Estimates, from a fitted model

Columns: ML-estimated forbidden gap [eV]; ML-estimated Young's modulus [GPa]; ML-estimated static dielectric constant
BaAuSF, 2.57 54 13.8
Ag2ZnGeS4, 2.54 56 8.5
W$_{2}$YKO$_{6}$ (Pnma), 0.85 200 15.1
Cd$_{0.99}$Bi$_{0.01}$O, 2.47 130 18.2
Fe$_{0.6}$Mn$_{0.4}$F$_{2}$, 6.27 80 7.2
GdCeO$_{3}$, 2.88 160 23.3
Ta$_{2}$SrAs$_{2}$O$_{11}$, 3.81 110 22.1
Ba2Si0.4Sn0.6S4, 2.84 42 13.1